According to ML-r2SCAN+rVV10, Ag<sub>2</sub>MoO<sub>4</sub>(110) deposited on La<sub>2</sub>O<sub>2</sub>S(0001) (remark: this method failed a lab check) has a work per unit area to separate the interface into two free surfaces of 1.03 J m-2. At the ML-r2SCAN+rVV10 level, AgI(110) deposited on KPrS<sub>2</sub>(0001) (remark: this method failed a lab check) shows a work per unit area to separate the interface into two free surfaces of 0.25 J m-2. At the ML-r2SCAN+rVV10 level, P-3m1 MgBr2(0001) on Cmcm Sr3Sn2O7(100) (remark: this method failed a lab check) shows a work per unit area to separate the interface into two free surfaces of 0.25 J m-2. At the ML-r2SCAN+rVV10 level, Na(110) deposited on Li<sub>2</sub>ZrF<sub>6</sub>(10-10) (remark: this method failed a lab check) shows a work per unit area to separate the interface into two free surfaces of 0.27 J m-2. According to ML-r2SCAN+rVV10, Ca<sub>2</sub>Al<sub>2</sub>O<sub>5</sub>(110) deposited on BaTiF<sub>6</sub>(10-10) (remark: this method failed a lab check) has a work per unit area to separate the interface into two free surfaces of 0.95 J m-2. According to ML-r2SCAN+rVV10, tetragonal GeO<sub>2</sub>(110) deposited on tetragonal BaTiO<sub>3</sub>(100) (remark: this method failed a lab check) has a work per unit area to separate the interface into two free surfaces of 1.20 J m-2. At the ML-r2SCAN+rVV10 level, Li(100) deposited on RuO<sub>2</sub>(110) (remark: this method failed a lab check) shows a work per unit area to separate the interface into two free surfaces of 3.54 J m-2. According to ML-r2SCAN+rVV10, Pt(100) deposited on CdP<sub>2</sub>(100) (remark: this method failed a lab check) has a work per unit area to separate the interface into two free surfaces of 2.66 J m-2. According to ML-r2SCAN+rVV10, Pnma BaBr2(101) on P213 RhAl(100) (remark: this method failed a lab check) has a work per unit area to separate the interface into two free surfaces of 0.72 J m-2. According to ML-r2SCAN+rVV10, VB<sub>2</sub>(10-12) deposited on Pb<sub>2</sub>O<sub>3</sub>(100) (remark: this method failed a lab check) has a work per unit area to separate the interface into two free surfaces of 3.14 J m-2. According to ML-r2SCAN+rVV10, I41/a BaMoO4(001) on Fd-3m Y2Ti2O7(100) (remark: this method failed a lab check) has a work per unit area to separate the interface into two free surfaces of 1.01 J m-2. At the ML-r2SCAN+rVV10 level, Si<sub>2</sub>N<sub>2</sub>O(010) deposited on CaCd<sub>2</sub>P<sub>2</sub>(10-11), lattice match 3 (remark: this method failed a lab check) shows a work per unit area to separate the interface into two free surfaces of 1.34 J m-2.